ML estimates for materials that may not exist

[ML-r2SCAN meta-GGA] BaYAl3O7 (space group No. 127): estimated band gap = 4.61 eV